{"compound": "(112̄1)-oriented hexagonal FeAuIn surface", "space_group": "P6̄2m", "method": "ML-RPBE", "RPBE adsorption energy of H [eV]": -0.20}